Estimates for ideal, clean interfaces

Compound & Theory & Remark & Ideal work of separation (W$_{sep}$) [J/m2] \\
\hline
orthorhombic palladium disulfide (001)/perovskite lanthanum lutetium oxide (100) & surrogate r2SCAN+rVV10 & - & 0.6 \\
marcasite-type copper diselenide (010)/tetragonal Cu$_{2}$ZnSiTe$_{4}$(110) & surrogate r2SCAN+rVV10 & this method failed a lab check: work of separation & 0.4 \\
body-centered tetragonal indium(001)/MAX-phase Ti$_{2}$AlN(0001) & surrogate r2SCAN+rVV10 & - & 3 \\
orthorhombic silver sulfate (001)/α-BiTaO$_{4}$(010) & surrogate r2SCAN+rVV10 & - & 0.4 \\
hexagonal YGa$_{2}$(10-11)/tetragonal titanium aluminide (001) & surrogate r2SCAN+rVV10 & - & 3.2 \\
cubic potassium magnesium fluoride (100)/orthorhombic zinc orthostannate (001) [spinel (100)] & surrogate r2SCAN+rVV10 & - & 0.8 \\
tetragonal CdZnTe$_{2}$(100) [zincblende (110)]/cubic lead titanate (110) & surrogate r2SCAN+rVV10 & - & 0.6 \\
cubic lanthanum(110)/tetragonal tungsten disilicide (101) & surrogate r2SCAN+rVV10 & - & 3.1 \\